Learned estimates of DFT results for real and hypothetical materials.

With an ML model of a dielectric-dependent hybrid+SOC, we obtain for Ba0.5Sr0.5ZrO3/SrHfO3 on SrTiO3(001) (remark: this method failed a lab check) a hole barrier from the first layer into the second of 0.07 eV.

With ML-HSE06, we obtain for Li₇La₂Ce₂Cu₄S₄O₇ (space group P4mm) an estimated band gap of 1.02 eV.

Calculations on the largely disordered Tl₃Ta/a-HfSiO₄ interface, with 7 interfacial O atoms per nm² with ML-r²SCAN (remark: a learned potential made the glass; this method failed a lab check) yield an effective work function of 4.76 eV.

Calculations on LaOCl(001)/CuGaS₂(110) with ML-r²SCAN+rVV10 with HSE06 band edges yield a valence offset (film less substrate) of -2.25 eV.

With ML-HSE06, we obtain for interstitial H in La2Nb2SnBiO11 (space group P31) (remark: further charges may be stable) a transition level above valence band (+1/0) of 1.64 eV.

With ML-r²SCAN+rVV10 with HSE06 band edges, we obtain for Zn(0001) in contact with HfO₂(001) (baddeleyite structure) an electron barrier of 1.33 eV.

With an ML model of the study of a defect (r²SCAN, against HSE06's band edges), we obtain for hydrogen in an interstitial position (Hᵢ) in YIn₇O₁₂ (space group R3) (remark: further charges may be stable) a defect's formation energy in mid-gap, under the growth that favours it of -0.40 eV.

Calculations on aluminum at the mercury position (Al_Hg) in ordered HgSn₀.₅Si₀.₅P₂ (space group I4̄) (defect formation energy minimized over growth conditions) with ML-r²SCAN with HSE06 band edges (remark: further charges may be stable) yield a formation energy with Fermi level in mid gap of 0.10 eV.

With ML-r²SCAN+rVV10, we obtain for Cu(110)/1L-SnO a unrelaxed work of separation of 1.23 J/m².

With ML-r²SCAN with hybrid band edges, we obtain for amorphous Y0.7Si0.3O1.65 on GaN (remark: a learned potential made the glass; this method failed a lab check) an electron barrier of 2.25 eV.

Calculations on amorphous Hf41Si34Al25 oxynitride with 42% N with ML-r²SCAN+rVV10 (remark: a learned potential made the glass) yield a density of 6.17 g/cm³.

Calculations on FrYCdTe₃ (space group P4/m) (evaluated at temperature T = 300 K) with ML-r²SCAN+rVV10 yield an isotopically pure lattice thermal conductivity of 0.79 W/(m K).

Calculations on NdTmBrClO₂ (space group P1̄) with ML-r²SCAN yield a static dielectric constant of 10.9.

Calculations on the Y₃Ir/a-Al₂O₃ interface with ML-r²SCAN (remark: a learned potential made the glass; this method failed a lab check) yield an effective work function of 3.37 eV.

With ML-r²SCAN+rVV10, we obtain for ordered RbZnAs₀.₅P₀.₅ (space group P6̄m2) (evaluated at temperature T = 300 K) an isotopically pure lattice thermal conductivity of 3.7 W/(m K).

With ML-r²SCAN, we obtain for the NiPd₄Au₃(112) surface (space group I4/mmm) a surface energy of 1.45 J/m2.